Properties predicted by machine learning.

When amorphous Si$_{24.8}$Ti$_{5.1}$Al$_{4.1}$O$_{66}$ is calculated with ML-r2SCAN+rVV10 (remark: a learned potential made the glass), the Young's modulus E is 67 GPa.
When a dilute Pt solute in Ir in Fm-3m is calculated with ML-r2SCAN, the heat of solution with respect to the pure elemental solute is 0.3 eV.